Estimated by a model fitted to DFT

Within surrogate r²SCAN+rVV10, hexagonal Ti2InN(0001) on top of hexagonal GaN(0001)A (remark: this method failed a lab check: work of separation) is found to have a work of interfacial separation of 4.87 J/m².